| Crystal | Symmetry | Functional | Incompressibility [GPa] |
|---|---|---|---|
| Ti2TcIn | Fm-3m | ML-r2SCAN | 159 |